1. a-Si$_{34}$Sb$_{24}$Te$_{42}$: ML-r2SCAN+rVV10 (remark: a learned potential made the glass) density 4.77 g/cm³
2. a-Ge$_{20}$Ag$_{5}$Se$_{64}$S$_{11}$: ML-r2SCAN+rVV10 (remark: a learned potential made the glass) density 4.27 g/cm³
3. amorphous 65ZrO$_{2}$-25HfO$_{2}$-10SiO$_{2}$ (mol%): ML-r2SCAN+rVV10 (remark: a learned potential made the glass) density 6.21 g/cm³
4. a-Sr$_{0.51}$Ba$_{0.25}$Al$_{0.24}$O$_{0.9}$N$_{0.147}$: ML-r2SCAN+rVV10 (remark: a learned potential made the glass) density 4.59 g/cm³
5. amorphous Sb18Te82: ML-r2SCAN+rVV10 (remark: a learned potential made the glass) density 5.87 g/cm³
6. amorphous 80ZrO$_{2}$-20BaO (mol%): ML-r2SCAN+rVV10 (remark: a learned potential made the glass) density 5.37 g/cm³
7. amorphous 84Al$_{2}$O$_{3}$·16La$_{2}$O$_{3}$: ML-r2SCAN+rVV10 (remark: a learned potential made the glass) density 3.83 g/cm³
8. a-In$_{26}$As$_{30}$Se$_{44}$: ML-r2SCAN+rVV10 (remark: a learned potential made the glass) density 5.26 g/cm³
9. amorphous La$_{47}$Ni$_{38}$Si$_{15}$ alloy: ML-r2SCAN (remark: a learned potential made the glass) density 6.62 g/cm³
10. amorphous Co$_{40}$B$_{15}$Fe$_{31}$Si$_{14}$ alloy: ML-r2SCAN (remark: a learned potential made the glass) density 7.42 g/cm³
11. amorphous 51.5Ga$_{2}$O$_{3}$-25.8WO$_{3}$-22.7TiO$_{2}$ (mol%): ML-r2SCAN+rVV10 (remark: a learned potential made the glass) density 5.18 g/cm³
12. amorphous 61In$_{2}$O$_{3}$-32Ga$_{2}$O$_{3}$-7Al$_{2}$O$_{3}$ (mol%): ML-r2SCAN+rVV10 (remark: a learned potential made the glass) density 6.19 g/cm³
13. a-In$_{58}$P$_{42}$: ML-r2SCAN (remark: a learned potential made the glass) density 5.81 g/cm³
14. amorphous 44TiO$_{2}$-43ZrO$_{2}$-13HfO$_{2}$ (mol%): ML-r2SCAN+rVV10 (remark: a learned potential made the glass) density 5.43 g/cm³
15. amorphous Fe$_{66}$Zr$_{10}$B$_{16}$C$_{8}$ alloy: ML-r2SCAN (remark: a learned potential made the glass) density 7.14 g/cm³
16. amorphous 58.2WO$_{3}$-24.1In$_{2}$O$_{3}$-17.7Al$_{2}$O$_{3}$ (mol%): ML-r2SCAN+rVV10 (remark: a learned potential made the glass) density 5.86 g/cm³
17. a-B$_{52}$Zr$_{20}$Ni$_{21}$Si$_{7}$: ML-r2SCAN (remark: a learned potential made the glass) density 6.19 g/cm³
18. a-Ga$_{19}$Sn$_{16}$Te$_{65}$: ML-r2SCAN+rVV10 (remark: a learned potential made the glass) density 5.65 g/cm³
19. a-Al$_{0.75}$B$_{0.25}$O$_{1.018}$N$_{0.321}$: ML-r2SCAN+rVV10 (remark: a learned potential made the glass) density 2.88 g/cm³
20. amorphous 60.4PbO-29.7SiO$_{2}$-9.9La$_{2}$O$_{3}$ (mol%): ML-r2SCAN+rVV10 (remark: a learned potential made the glass) density 6.71 g/cm³
21. amorphous Co$_{59}$P$_{16}$Ta$_{14}$Cr$_{11}$ alloy: ML-r2SCAN (remark: a learned potential made the glass) density 9.82 g/cm³
22. a-Ag$_{16}$Si$_{28}$Te$_{45}$Se$_{11}$: ML-r2SCAN+rVV10 (remark: a learned potential made the glass) density 5.26 g/cm³
23. amorphous Ni74Al18B8: ML-r2SCAN (remark: a learned potential made the glass) density 7.63 g/cm³
24. amorphous As32Ag24Se44: ML-r2SCAN+rVV10 (remark: a learned potential made the glass) density 5.78 g/cm³
25. amorphous 49In$_{2}$O$_{3}$-18Al$_{2}$O$_{3}$-17Li$_{2}$O-16K$_{2}$O (mol%): ML-r2SCAN+rVV10 (remark: a learned potential made the glass) density 4.99 g/cm³
26. a-Ge$_{32}$Se$_{24}$Te$_{44}$: ML-r2SCAN+rVV10 (remark: a learned potential made the glass) density 5.01 g/cm³
27. amorphous Co$_{65}$B$_{22}$Nb$_{13}$ alloy: ML-r2SCAN (remark: a learned potential made the glass) density 8.37 g/cm³
28. a-Si$_{0.55}$Ta$_{0.45}$O$_{0.911}$N$_{0.876}$: ML-r2SCAN+rVV10 (remark: a learned potential made the glass) density 5.88 g/cm³
29. amorphous 63.3TiO$_{2}$-25.6SiO$_{2}$-7.2P$_{2}$O$_{5}$-3.9K$_{2}$O (mol%): ML-r2SCAN+rVV10 (remark: a learned potential made the glass) density 3.09 g/cm³
30. amorphous Zn64As29Sr7 oxide: ML-r2SCAN+rVV10 (remark: a learned potential made the glass) density 5.09 g/cm³
31. amorphous Fe69P16Sn15: ML-r2SCAN (remark: a learned potential made the glass) density 7.39 g/cm³
32. amorphous 79.5SiO$_{2}$-15.7Al$_{2}$O$_{3}$-4.8B$_{2}$O$_{3}$ (mol%): ML-r2SCAN+rVV10 (remark: a learned potential made the glass) density 2.30 g/cm³